Properties predicted by machine learning (not calculations):

1. orthorhombic La₂MoO₅ in Pnma: ML-r²SCAN+U formation energy -3.15 eV per atom
2. triclinic Hf₂TiSi₃Ge₆O₂₄ in P1̄: ML-DFT (r2SCAN) bulk modulus 224 GPa